At the ML-DFT-r2SCAN level, Ag3Au3Al2 in P-62m shows an interband ε2 at 1.5 eV of 28.8.
According to ML-DFT-r2SCAN, Pd4Pt3Co2 in C2/m has an interband ε2 at 1.5 eV of 36.9.
At the ML-DFT-r2SCAN level, LaPtAl4Sb2 in R-3m shows an interband ε2 at 1.5 eV of 13.1.
At the ML-DFT-r2SCAN level, Sr2PtGa3Sn4 in P-4m2 shows an interband ε2 at 1.5 eV of 23.4.
According to ML-DFT-r2SCAN, Mg2NiAl6 in P-3m1 has an interband ε2 at 1.5 eV of 39.7.
At the ML-DFT-r2SCAN level, Mn2Ga6Fe3Pt25 in P-31m shows an interband ε2 at 1.5 eV of 37.0.
At the ML-DFT-r2SCAN level, BaSr2LaPt in P4/mmm shows an interband ε2 at 1.5 eV of 15.7.
At the ML-DFT-r2SCAN level, Ra2Zr6N9 in P-3 shows an interband ε2 at 1.5 eV of 1.39.